Machine-learning estimates for materials that may not exist

calcium lanthanum telluride CaLa$_{2}$Te$_{4}$ in I$\bar{4}$2d; ML-r2SCAN shifted to the HSE06 gap with spin–orbit coupling; optical absorption coefficient for vertical transitions at a wavelength of 589 nm: 5.7 per μm
Sb₄AuN₂ in Cmcm; ML-r2SCAN meta-GGA; hydrostatic bulk modulus: 55 GPa
Cu$_{2}$ZnGeSe$_{2}$S$_{2}$ in C2, T = 300 K; ML-r2SCAN meta-GGA; constant-volume volumetric heat capacity ρc_v: 1.92 MJ/(m³ K)
iridium niobium sulfide IrNb$_{3}$S$_{6}$ in P6$_{3}$22; ML-r2SCAN+rVV10 (remark: probably metallic, and in good metals electrons carry most of the heat); minimum lattice thermal conductivity κ$_{min}$: 1.09 W/(m K)
LiTe$_{2}$TaS$_{4}$ in P$\bar{4}$2m; ML-r2SCAN meta-GGA; vib. free energy (298 K): -18 meV atom⁻¹
tungsten aluminum germanide W$_{2}$Al$_{3}$Ge in P1; ML-r2SCAN meta-GGA; ω$_{p}$,min: 1.86 eV
MgZrAl$_{5}$Ga$_{3}$P$_{10}$ in I$\bar{4}$; ML-r2SCAN+rVV10; volume per atom: 21.0 Å^3/atom
Nb3C3Sb in R3m; ML-r2SCAN meta-GGA; calculated density: 7.63 g/cm³